ML-r2SCAN + SOC gives Cu2SiSe3 (space group Cmc2_1) an energy separation of the spin-split conduction bands of 0.2 meV. ML-r2SCAN + SOC gives Ta2Ra2O7 (space group C2/m) an energy separation of the spin-split conduction bands of 0.0 meV. ML-r2SCAN + SOC predicts that NbTiLaO6 (space group P312) has an energy separation of the spin-split conduction bands of 4.2 meV. ML-r2SCAN + SOC predicts that AuAg3S2 (space group R32) has an energy separation of the spin-split conduction bands of 1.7 meV. ML-r2SCAN + SOC predicts that Ba8Na3LiRe4N16 (space group P21/m) has an energy separation of the spin-split conduction bands of 0.0 meV. ML-r2SCAN + SOC predicts that C16F15N3O4 (space group P-1) has an energy separation of the spin-split conduction bands of 0.0 meV. ML-r2SCAN + SOC predicts that Ti2CaSrO6 (space group Imm2) has an energy separation of the spin-split conduction bands of 0.0 meV. ML-r2SCAN + SOC gives TaCu3TeSe3 (space group R3m) an energy separation of the spin-split conduction bands of 32.9 meV. ML-r2SCAN + SOC gives NbK2Se3 (space group P-1) an energy separation of the spin-split conduction bands of 0.0 meV. ML-r2SCAN + SOC gives Cs2Li2HfS4 (space group C222) an energy separation of the spin-split conduction bands of 0.2 meV. ML-r2SCAN + SOC predicts that TlLi2K3Br6 (space group C2/m) has an energy separation of the spin-split conduction bands of 0.0 meV. ML-r2SCAN + SOC predicts that Tm3Gd2K2O6F5 (space group P1) has an energy separation of the spin-split conduction bands of 0.7 meV.